Surrogate-model predictions

compound & system & theory & energy barrier for diffusion (excluding formation) [eV] \\
\hline
Ga2O3 & Se_O–V_O pair in charge state +2, β-phase & surrogate HSE06 & 2.37 \\